Estimates from a network trained on simulations for real and hypothetical materials (not first-principles results):

According to ML-r²SCAN, a (010)-oriented Cs2BeS2 surface (space group Ibam, #72) has an ionization potential (IP) of 2.8 eV.
At the ML-r²SCAN level, Cu3PSe2S2 (space group C2, #5) (at 300 K) shows an isotope-pure lattice thermal conductivity (LTC) of 3.0 W/m·K.
At the ML-HSE06 level, PmP2O6Br (space group P-1, #2) shows an optical dielectric constant of 2.8.
At the ML-r²SCAN+rVV10 with HSE06 band edges level, P21/c ZnAs2(100) on R-3m RbLaSe2(10-11) shows a band offset VBM(ZnAs2) − VBM(RbLaSe2) of 1.5 eV.
At the ML-r²SCAN level, a (100)-oriented ThP2O7 surface (space group P212121, #19) (from the bulk band edges) shows an ionization potential (IP) of 8.5 eV.
At the ML-r²SCAN+rVV10 level, NaPaP2 (space group R-3m, #166) shows a me* of 5 mₑ.
At the ML-r²SCAN level, Y and Rh on each other's sites in Y3Rh (space group Cmcm) (charge: 0) shows a close anti-site pair energy of 2.9 eV.
At the ML-HSE06+SOC level, the GaAsSb (Sb content 43.75%)/AlAsSb (Sb content 12.5%) heterojunction (substrate: In0.1875Ga0.8125As(001)) (remark: this method failed a lab check) shows a band offset VBM(GaAs0.5625Sb0.4375) − VBM(AlAs0.875Sb0.125) of 0.9 eV.
According to ML-r²SCAN, Ag2HgSiS4 (space group P-62c, #190) has a static dielectric constant ε0 of 13.
At the ML-r²SCAN level, Pd-doped Co at 400 K shows a free energy change per solute atom on segregation from the bulk to grain boundaries of -0.3 eV.
At the ML-HSE06 level, Li2YUF8 (space group I-4) shows an estimated E_gap of 3.3 eV.
According to ML-r²SCAN+U, BeCoO2 (space group R3m, #160) has a formation energy per atom of -2.1 eV/atom.